Estimates from a network trained on simulations for materials that may not exist (not simulated directly):

ML-r²SCAN shifted to the HSE06 gap predicts that O₇Si₂SnZr (space group C2) has an ideal PCE at 0.5 μm absorber thickness (direct transitions only) of 0.0 %.

ML-HSE06+SOC gives ZnSeTe (Te content 56.25%)/CdS, pseudomorphic on AlAs₀.₄₃₇₅P₀.₅₆₂₅(001) a predicted band gap of ZnSe₀.₄₃₇₅Te₀.₅₆₂₅ of 1.76 eV.

ML-r²SCAN+U predicts that Fe7Si5Ni3S8O15 (space group P1) has an ω_max of 997 cm^-1.

ML-r2SCAN predicts that Ni2CoSi3 (space group P3) has an energy of cohesion of 5.14 eV atom⁻¹.

ML-r²SCAN+rVV10 predicts that CoS₄Sb₂ (space group P3m1) has a saturation magnetization of 0.008 T.

ML-r2SCAN gives Bi₂CoHg₂Nb₅S₄ (space group P1) a magnitude of the spin polarisation P at the Fermi energy of 2.7 %.

ML-r2SCAN gives Ca₅Mg₂Sn₂ (space group Cmce) a DOS at E_F with SOC of 0.562 per eV per atom.

ML-r2SCAN gives AsCo₃ (space group Pm3̄m) a largest site-resolved magnetic moment of 1.72 μ_B.

ML-r2SCAN gives Ga₃InSn (space group C2) an energy of cohesion of 2.77 eV atom⁻¹.

ML-r²SCAN+rVV10 gives Al₂O₃-SrO-WO₃ glass (molar ratio 47.1:29.4:23.5) (remark: a learned potential made the glass) an average number of nearest neighbors per cation of 5.04.

ML-r2SCAN gives Ca3Nb4CdFe (space group C2/m) an A_U of 0.91.

ML-r²SCAN+rVV10 and r²SCAN predicts that Ga₂STe₃Zn (space group I4̄) has a largest longitudinal piezoelectric modulus d of 1.7 pC/N.

ML-r²SCAN with HSE06's shift gives B₂O₃-CaO-Al₂O₃ glass (molar ratio 66.9:30.5:2.5) (remark: a learned potential made the glass; this method failed a lab check) a n at 633 nm of 1.567.

ML-r2SCAN gives CuInY (space group Pnma) an imaginary part of the dielectric function at 633 nm of 12.9.

ML-r2SCAN gives a neutral O vacancy in KSr3Ir2Nb2O12 (space group P42/n) a change in total supercell magnetisation on introducing a vacancy of 0.014 μ_B.

ML-r2SCAN gives Cu₂Ru₃ (space group R3̄) an Im ε_inter at ħω = 1.5 eV of 61.2.

ML-r²SCAN+rVV10 shifted to the HSE06 gap predicts that KSr2ScBr8 (space group P2/m) has an optical absorption coefficient for vertical transitions at a wavelength of 589 nm of 0.0 per μm.

ML-r2SCAN predicts that B₃Sb₆Ti₁₀V₉ (space group I4₁/acd) has a volumetric mass density of 6.45 g/cc.

ML-r2SCAN gives ZnAs2 (space group Pna21) a hole effective mass including the polaron correction of 0.364 m_0.

ML-r2SCAN gives C₄IrTi₆ (space group Cmcm) (remark: probably metallic, and in good metals electrons carry most of the heat) a minimum lattice thermal conductivity of 1.81 W m⁻¹ K⁻¹.

ML-r²SCAN+rVV10 predicts that MnB6H16 (space group I41/a) has a splitting between the top valence band and the next same-spin band of 0.014 eV.

ML-r2SCAN predicts that In₉LaRh₁₂Y₂ (space group Fmmm) has a 12 component of the elastic stiffness tensor in Voigt notation of 91 GPa.

ML-GW (G0W0@r²SCAN) predicts that Mg₄SSe₃ (space group R3m) has a predicted smallest direct band-gap energy E_g,dir of 4.73 eV.

ML-r²SCAN+rVV10 gives BeNa₂SiTe₄ (space group I4̄) a predicted derivative of the smallest direct gap with respect to ln V of 2.26 eV.

ML-r²SCAN+rVV10 predicts that As₅SeY₆ (space group Amm2) has an electrical resistivity times electron MFP of 35.8 ×10⁻¹⁶ Ω m².

ML-r²SCAN+rVV10 predicts that Ge₇Rh₂SeSn₇Te₂₁ (space group P3m1) has a CIELAB lightness of 78.9.

ML-r²SCAN with HSE06's shift gives amorphous Zr72Y22La6 oxide (remark: a learned potential made the glass; this method failed a lab check) a n at 633 nm of 2.135.

ML-r2SCAN predicts that Bi₂Hf₇ (space group P6̄2m) has a bulk modulus of elasticity of 105 GPa.

ML-r2SCAN gives neutral V(Mg) in Mg₃NSn (space group Pm3̄m) (Mg-rich) an unrelaxed defect formation energy of 2.37 eV.

ML-r²SCAN+U predicts that CuLi₉Na₃O₇ (space group P1) has a largest site-resolved magnetic moment of 0.67 μ_B.

ML-r2SCAN predicts that TiAg6SnF14 (space group P-42m) has a first-order pressure coefficient of the electronic gap of -50 meV/GPa.

ML-r2SCAN gives Ga₂PtSbSr (space group P6₃/mmc) a density of states at the Fermi level of 0.270 per eV per atom.